tetragonal OsIr2Ag10In2Na2 (I-4m2) by ML-DFT-r2SCAN -> plasma frequency 3.5 eV
rhombohedral Sn2CaP2 (R-3m) by ML-DFT-r2SCAN -> plasma frequency 1.0 eV
tetragonal Rh2PdCo7FeGa (P4/mmm) by ML-DFT-r2SCAN -> plasma frequency 5.1 eV
hexagonal Au4AgAl (P-6m2) by ML-DFT-r2SCAN -> plasma frequency 7.1 eV
MoCrAl4 (F222) by ML-DFT-r2SCAN -> plasma frequency 1.8 eV
tetragonal Sn4PtRh3La2 (P-4m2) by ML-DFT-r2SCAN -> plasma frequency 3.9 eV
cubic Co7W (Fm-3m) by ML-DFT-r2SCAN -> plasma frequency 3.9 eV
trigonal MgY2S3 (P-3m1) by ML-r2SCAN+rVV10 -> plasma frequency 3.4 eV
orthorhombic NiScP (Pnma) by ML-DFT-r2SCAN -> plasma frequency 0.8 eV
monoclinic NiAgMg4 (C2/c) by ML-DFT-r2SCAN -> plasma frequency 5.1 eV
monoclinic Co2CuTe4Ir2 (C2/m) by ML-DFT-r2SCAN -> plasma frequency 2.2 eV
Cr2Re3Pt3 (Pmm2) by ML-DFT-r2SCAN -> plasma frequency 3.2 eV
tetragonal Ga2Ni5P (I4/mcm) by ML-DFT-r2SCAN -> plasma frequency 3.8 eV
tetragonal WMo2Ga2Ti3 (P-4m2) by ML-DFT-r2SCAN -> plasma frequency 3.3 eV
monoclinic ZnPd4Co (C2/m) by ML-DFT-r2SCAN -> plasma frequency 5.1 eV
rhombohedral In4Si3 (R-3m) by ML-r2SCAN, from the Fermi surface -> mean plasma frequency 5.5 eV